Rough figures, taken from calculations and perturbed at random

compound	space group	case	method	pairing energy (positive means attraction) for (Y$_\text{Hf}$-Cu$_\text{i}$)$^{+2}$ formed from Y$_\text{Hf}^{-1}$ + Cu$_\text{i}^{+3}$ [eV]
monoclinic HfO2	P21/c	Y on Hf's site next to interstitial Cu	approximate DFT-HSE06	1.1